Estimates for ideal, clean interfaces

* bcc lithium (110) deposited on trigonal samarium oxysulfide (01-11): estimated r²SCAN+rVV10 (remark: this method failed a lab check: work of separation) work per unit area to separate the interface into two free surfaces 1.28 J/m2
* cubic LaPd3 (100) deposited on fcc nickel (110): estimated r²SCAN+rVV10 work per unit area to separate the interface into two free surfaces 3.44 J/m2